All values below are estimates from a machine-learned model of what the named method would give, not calculations or measurements. Some random noise has been added.

When Cr(110) on NbO(110) with a sheet density of 1.3e15 hydrogen atoms per cm² trapped beneath the film (remark: not checked against measurements) is treated with ML-predicted DFT-r2SCAN, the separation energy per unit area (after relaxation, impurity kept on the side that minimizes the energy) is about 2.5 J/m^2.
ML-predicted DFT-r2SCAN predicts the relaxed work of separation (impurity left on the energetically preferred surface) for the Cu(111)/MoB2(10-14) junction incorporating carbon impurities at 1.1e15 cm⁻² (remark: not checked against measurements) to be 1.5 J/m^2.
Going by ML-predicted DFT-r2SCAN, the relaxed separation work (lower of the values for leaving the impurity on the film or on the substrate) for RuAl(110) on Mo2C(111) with oxygen impurities at 1.1e15 cm⁻² trapped beneath the film (remark: not checked against measurements) should be 1.9 J/m^2.
Checked the ML-predicted DFT-r2SCAN relaxed work of adhesion for the interface between W(110) and B-terminated ScB2(11-21) containing fluorine at an areal density of 9.5 nm^-2 (remark: not checked against measurements) and got about 0.3 J/m^2.
This section concerns a layer of Ta(110) on a substrate of Ti5Si3(10-10) with an amount of nitrogen equivalent to 1/3 ML sandwiched between them (remark: not checked against measurements), whose relaxed film-substrate work of separation in ML-predicted DFT-r2SCAN is 3.91 J/m^2.
Method: ML-predicted r2SCAN+rVV10; property: impurity-modified work of separation; structure: the interface between In(101) and baddeleyite-structured ZrO2(111) containing sulfur at an areal density of 6.1 nm^-2 (remark: this method failed a lab check: a work of adhesion's change between two substrates); value: about 0.76 J/m^2.
According to ML-predicted DFT-r2SCAN, the relaxed film-substrate work of separation for Os(0001)/MoN(10-10) with an amount of zirconium equivalent to 0.55 ML between film and substrate (remark: not checked against measurements) equals 3.2 J/m^2.
Entry for an overlayer of RuAl(110) on bixbyite-structured In2O3(110) with sulfur at 12.4 atoms per nm² at the buried interface (remark: this method failed a lab check: a work of adhesion's change between two substrates): ML-predicted r2SCAN+rVV10 work of separation (relaxed separated slabs minus the joined interface, per unit area, with the impurity on its preferred side) = about 0.7 J/m^2.
According to ML-predicted r2SCAN+rVV10, the relaxed work of adhesion for the Pt(001)/baddeleyite-structured HfO2(-111) interface with chlorine impurities at 1.3e15 cm⁻² (remark: this method failed a lab check: a work of adhesion's change between two substrates) equals 1.2 J/m^2.
ML-predicted r2SCAN+rVV10 predicts the interfacial work of separation (both surfaces relaxed, impurity retained by the one that binds it more strongly) for NiSi2(110) covered first with titanium at 1.43 monolayer coverage and then with Bi(0001) (remark: this method has passed no lab check, and failed one on pairs that react) to be about 1.75 J/m^2.
With the ML-predicted DFT-r2SCAN functional, the work of separation after relaxation for the Ru(0001)/Pd-terminated PdCoO2(0001) interface with chlorine at a dose of 4.2e14 cm^-2 (remark: not checked against measurements) works out to about 1.3 J/m^2.
